Machine-learning estimates (not simulated directly)

a-Fe10Te90 was studied in ML-r²SCAN+rVV10 (remark: a learned potential made the glass), where its Young's modulus equals 20.4 GPa.

Within ML-r²SCAN+rVV10, orthorhombic InLaCl4 (Pnma) is found to have a formation energy of -2.22 eV/atom.

a cubic Pb(100)/orthorhombic Nb3B4(011) junction, lattice match 3 was studied in ML-r²SCAN+rVV10 (remark: this method failed a lab check), where its work of separation equals 2.55 J/m².

monoclinic ordered CdSnAs1.5P0.5 (C2) was studied in ML-r²SCAN+rVV10 (remark: without LO-TO splitting), where its highest zone-center phonon frequency equals 318 cm-1.